These calculated values have been blurred a little, so none is exact

* 4H-SiC (P63mc), S on C's site next to Ti on Si's site: approximate HSE transition level above valence band (+1/0) 2.34 eV
* HfSiO4 (I41/amd), Ti on Hf's site next to a vacancy of Hf: approximate HSE (remark: the host may rearrange around Ti_Hf–v_Hf(+2); the host may rearrange around Ti_Hf–v_Hf(+1)) transition level above valence band (+2/+1) 1.29 eV